* a-Hf0.7Ge0.3O2/ML MoSe2: ML-r²SCAN with hybrid band edges (remark: a learned potential made the glass; this method failed a lab check) electron barrier height 1.4 eV
* amorphous Sr0.7Mg0.3O1 on 4H-SiC: ML-r²SCAN with hybrid band edges (remark: a learned potential made the glass; this method failed a lab check) electron barrier height -0.4 eV
* amorphous La0.7Er0.3O1.5 on 4H-SiC: ML-r²SCAN with hybrid band edges (remark: a learned potential made the glass; this method failed a lab check; 4f levels left out) electron barrier height 0.0 eV
* amorphous AlNbO4 on 4H-SiC: ML-r²SCAN with hybrid band edges (remark: a learned potential made the glass; this method failed a lab check) electron barrier height 0.0 eV
* a-Mg0.6Hf0.4O1.4/ML WSe2: ML-r²SCAN with hybrid band edges (remark: a learned potential made the glass; this method failed a lab check) electron barrier height 2.3 eV
* a-LuN/InAs: ML-r²SCAN with hybrid band edges (remark: a learned potential made the glass; this method failed a lab check) electron barrier height 1.7 eV
* amorphous Al2Sr2O5 on monolayer MoS2: ML-r²SCAN with hybrid band edges (remark: a learned potential made the glass; this method failed a lab check) electron barrier height 3.4 eV
* a-Ti0.9Mg0.1O1.9/4H-SiC: ML-r²SCAN with hybrid band edges (remark: a learned potential made the glass; this method failed a lab check) electron barrier height -0.4 eV
* a-Sc0.8Ba0.2Se1.4/4H-SiC: ML-r²SCAN with hybrid band edges (remark: a learned potential made the glass; this method failed a lab check) electron barrier height 0.2 eV
* a-Zr0.8Nb0.2O1.8N0.2/GaSb: ML-r²SCAN with hybrid band edges (remark: a learned potential made the glass; this method failed a lab check) electron barrier height 1.1 eV
* amorphous Nd0.7Ta0.3O1.8 on monolayer WSe2: ML-r²SCAN with hybrid band edges (remark: a learned potential made the glass; this method failed a lab check; 4f levels left out) electron barrier height 2.5 eV
* a-Sc0.7Hf0.3O1.65/GaN: ML-r²SCAN with hybrid band edges (remark: a learned potential made the glass; this method failed a lab check) electron barrier height 1.8 eV
* a-Ta2Tm2O5/Si3Ge: ML-r²SCAN with hybrid band edges (remark: a learned potential made the glass; this method failed a lab check; 4f levels left out) electron barrier height 1.6 eV
* amorphous Y0.8Ca0.2O1.4 on SiGe3: ML-r²SCAN with hybrid band edges (remark: a learned potential made the glass; this method failed a lab check) electron barrier height 2.1 eV
* a-Al0.9Mg0.1O1.05N0.26/GaSb: ML-r²SCAN with hybrid band edges (remark: a learned potential made the glass; this method failed a lab check) electron barrier height 2.0 eV
* a-MgSiO3/InGaAs2: ML-r²SCAN with hybrid band edges (remark: a learned potential made the glass; this method failed a lab check) electron barrier height 3.7 eV
* amorphous Si0.6Tb0.4O1.8 on 4H-SiC: ML-r²SCAN with hybrid band edges (remark: a learned potential made the glass; this method failed a lab check; 4f levels left out) electron barrier height 1.9 eV
* a-Hf0.7Sc0.3O1.13N0.48/Si: ML-r²SCAN with hybrid band edges (remark: a learned potential made the glass; this method failed a lab check) electron barrier height 1.0 eV
* a-Al0.7Ba0.3O0.98N0.25/4H-SiC: ML-r²SCAN with hybrid band edges (remark: a learned potential made the glass; this method failed a lab check) electron barrier height 0.6 eV
* a-Lu0.6Hf0.4O1.24P0.31/Ge7Sn: ML-r²SCAN with hybrid band edges (remark: a learned potential made the glass; this method failed a lab check) electron barrier height 2.7 eV
* a-Nb2Zr2O9/Ge7Sn: ML-r²SCAN with hybrid band edges (remark: a learned potential made the glass; this method failed a lab check) electron barrier height 1.8 eV
* amorphous Mg0.6Zr0.4O1.4 on Ge: ML-r²SCAN with hybrid band edges (remark: a learned potential made the glass; this method failed a lab check) electron barrier height 2.6 eV
* a-Ti0.6Si0.4O2/Si: ML-r²SCAN with hybrid band edges (remark: a learned potential made the glass; this method failed a lab check) electron barrier height 0.7 eV
* a-MgO0.61N0.26/GaN: ML-r²SCAN with hybrid band edges (remark: a learned potential made the glass; this method failed a lab check) electron barrier height 0.0 eV
* a-Nb0.9Mg0.1S1.43N0.61/GaN: ML-r²SCAN with hybrid band edges (remark: a learned potential made the glass; this method failed a lab check) electron barrier height 0.5 eV
* a-Si0.6Al0.4O0.72N0.72/Si3Ge: ML-r²SCAN with hybrid band edges (remark: a learned potential made the glass; this method failed a lab check) electron barrier height 2.1 eV
* a-La0.5Sc0.5O0.91N0.39/GaN: ML-r²SCAN with hybrid band edges (remark: a learned potential made the glass; this method failed a lab check) electron barrier height 1.0 eV
* amorphous Ga0.7Ta0.3O1.8 on monolayer MoTe2: ML-r²SCAN with hybrid band edges (remark: a learned potential made the glass; this method failed a lab check) electron barrier height 0.5 eV
* amorphous Si0.9Y0.1O1.95 on Si: ML-r²SCAN with hybrid band edges (remark: a learned potential made the glass; this method failed a lab check) electron barrier height 2.9 eV
* amorphous Hf0.5Y0.5O1.07N0.46 on Si: ML-r²SCAN with hybrid band edges (remark: a learned potential made the glass; this method failed a lab check) electron barrier height 1.2 eV
* amorphous Ba0.6Si0.4O1.4 on InAlAs2: ML-r²SCAN with hybrid band edges (remark: a learned potential made the glass; this method failed a lab check) electron barrier height 2.0 eV
* amorphous Ta1O1.52N0.65 on monolayer MoS2: ML-r²SCAN with hybrid band edges (remark: a learned potential made the glass; this method failed a lab check) electron barrier height 0.7 eV